Surrogate-model predictions

R-3m NaN3(01-12) on P4/nmm TmOI(001) by ML-r²SCAN+rVV10 => work of separation W_sep 0.21 J m⁻²
orthorhombic Ag2GeS3 (110) on a hexagonal MnTe (10-10) substrate by ML-r²SCAN+rVV10 => work of separation W_sep 0.62 J m⁻²
tetragonal TiAl (110) on a tetragonal La2O2Te (102) substrate by ML-r²SCAN+rVV10 (remark: this method failed a lab check: work of separation) => work of separation W_sep 1.17 J m⁻²
anti-ThCr2Si2-type Gd2BiO2 (101) on a cubic ZrRu (111) substrate by ML-r²SCAN+rVV10 => work of separation W_sep 2.65 J m⁻²
cubic ZrMo2 (111) on a L12 NbRh3 (111) substrate by ML-r²SCAN+rVV10 => work of separation W_sep 5.48 J m⁻²
tetragonal YSi2 (001) on a cubic HfW2 (110) substrate by ML-r²SCAN+rVV10 => work of separation W_sep 4.32 J m⁻²
hexagonal La10Si8O3 (10-10) on a cubic Laves phase HfMo2 (111) substrate by ML-r²SCAN+rVV10 => work of separation W_sep 3.31 J m⁻²
fcc Pb (100) on a fcc Cu (110) substrate by ML-r²SCAN+rVV10 => work of separation W_sep 2.03 J m⁻²
cubic CoAl (110) on an AuCu3-type TmIn3 (110) substrate by ML-r²SCAN+rVV10 => work of separation W_sep 2.41 J m⁻²
orthorhombic Ta5B6 (010) on a cubic ZrRu (111) substrate by ML-r²SCAN+rVV10 => work of separation W_sep 5.39 J m⁻²
hexagonal LaZn5 (10-10) on a tetragonal ZnGeP2 (101) substrate by ML-r²SCAN+rVV10 (remark: this method failed a lab check: work of separation) => work of separation W_sep 2.15 J m⁻²
L21 Co2MnAl (110) on a tetragonal MoSi2 (110) substrate by ML-r²SCAN+rVV10 => work of separation W_sep 4.03 J m⁻²